ML-hybrid DFT (HSE06) gives Ti<sub>2</sub>WO<sub>7</sub> in Cmmm an ion-clamped dielectric constant of 5.7.
ML-DFT (r2SCAN) predicts that C<sub>22</sub>H<sub>18</sub> in P-1 has an ion-clamped dielectric constant of 3.1.
ML-hybrid DFT (HSE06) predicts that BaTeO<sub>2</sub>(SO<sub>4</sub>) in P2<sub>1</sub> has an ion-clamped dielectric constant of 3.0.
ML-DFT (r2SCAN) gives Rh<sub>3</sub>VO<sub>7</sub> in R3m an ion-clamped dielectric constant of 9.